# Neural-network predictions for possibly hypothetical materials

Task: estimate the ML-r²SCAN shifted to the HSE06 gap result for ZrHf14PdO32 (P1).
Answer: refractive index at long wavelengths 2.18

Task: estimate the ML-r²SCAN+U result for Ni2YSr3O8 (Amm2).
Answer: hydrostatic bulk modulus 140 GPa

Task: estimate the ML-r2SCAN result for Sc2Na9H2F13 (R-3) (T/K = 300).
Answer: lattice thermal conductivity 1.58 W/(m K)

Q: What does ML-r2SCAN give for Mo4Ra3BaO16 (Pnma) (T/K = 300)?
A: The median lifetime (heat carriers) is 4.7 ps.

Q: What does ML-r2SCAN give for Zn5Pt6Mn (Cmmm)?
A: The interband ε2 (3 eV) is 13.2.

Q: What does ML-r2SCAN give for PdIr2Ag3Tb6 (C2/m)?
A: The states at the Fermi level is 0.558 per eV per atom.

Task: estimate the ML-r2SCAN result for LuZrCo4B4 (P4/mmm).
Answer: highest plasma frequency 5.23 eV

Q: What does ML-r2SCAN give for Ti4InC3 (P63/mmc)?
A: The resistivity times mean free path along best axis is 20.6 ×10⁻¹⁶ Ω m².

Q: What does ML-r²SCAN+U give for CrNbO4 (chromium niobate) (C2/m)?
A: The Debye temperature is 564 K.

Q: What does ML-HSE06 give for AuCuPO4 (P21/c)?
A: The reflectance below the gap is 0.109.

Q: What does ML-r2SCAN give for Ga2Ag2TeS3 (C2) (T/K = 300)?
A: The isochoric heat capacity is 1.62 MJ/(m³ K).

Task: estimate the ML-r2SCAN result for NiTaTi (Fmm2).
Answer: lowest plasmon 18.2 eV

Task: estimate the ML-r²SCAN+rVV10 result for KNaCa2Y2F12 (P3).
Answer: hole mass (in the ab plane) 22.1 m_e

Q: What does ML-HSE06 give for Cs3Bi2InS6 (C2/m)?
A: The estimated band gap with spin-orbit coupling is 1.92 eV.

Task: estimate the ML-r²SCAN+rVV10 result for Th4Bi2Te7 (C2/m).
Answer: elastic constant (C44) 18.5 GPa

Task: estimate the ML-r2SCAN result for RbCd2(BO3)Br2 (R32) (at 300 K).
Answer: lattice thermal conductivity (c) 0.47 W/(m K)

Q: What does ML-r2SCAN give for ZnIn2SnAs4 (I-42m)?
A: The volume is 26.8 Å³/atom.

Task: estimate the ML-r2SCAN result for AgPd4Ca (Pmma).
Answer: Poisson ratio 0.341

Q: What does ML-r²SCAN+rVV10 give for GaHgTlCl4 (C2/m)?
A: The cohesive energy with spin-orbit coupling is 2.59 eV/atom.

Q: What does ML-r2SCAN give for Y4GaFeNi2 (P63/mcm)?
A: The interband ε2 (3 eV) is 11.4.

Task: estimate the ML-r2SCAN result for CdZn2As6O12 (R-3) (T/K = 300).
Answer: lattice thermal diffusivity 0.80 mm²/s

Q: What does ML-r2SCAN give for Sr2Pt3InGa4 (P1) (remark: probably metallic, and in good metals electrons carry most of the heat)?
A: The minimum lattice thermal conductivity is 0.510 W/(m K).

Q: What does ML-r2SCAN give for BeAl2H8 (P-4n2)?
A: The elastic constant (C13) is 9 GPa.

Q: What does ML-r2SCAN give for RhLi3Y2 (R-3m)?
A: The interband ε2 (1.5 eV) is 16.8.

Task: estimate the ML-r²SCAN+rVV10 result for SnAgSrTe3 (P21/m).
Answer: states at the Fermi level 0.447 per eV per atom

Task: estimate the ML-r²SCAN+U shifted to the HSE06 gap result for MnZn2O3 (P-3m1).
Answer: birefringence at 589 nm 0.0140

Task: estimate the ML-r²SCAN+rVV10 result for Sn2PoSe3 (Pmn21).
Answer: interband ε2 (5 eV) 6.49

Task: estimate the ML-r2SCAN result for PbMnHf2 (Fm-3m).
Answer: unscreened plasma energy of free electrons 3.79 eV

Task: estimate the ML-HSE06 result for Zn3MgGeS6 (I-4m2).
Answer: estimated least direct gap 3.26 eV

Task: estimate the ML-r2SCAN result for Zn3Ti2Li (P63/mmc).
Answer: rms Fermi velocity 3.69 ×10⁵ m/s

Task: estimate the ML-r²SCAN shifted to the HSE06 gap result for Y4N2Po2Se (C2/m).
Answer: efficiency of an ideal solar cell 0.5 μm thick by direct absorption 19.6 %

Task: estimate the ML-r2SCAN result for AgCu3Sc4As8 (P3).
Answer: formation energy with spin-orbit coupling -0.73 eV/atom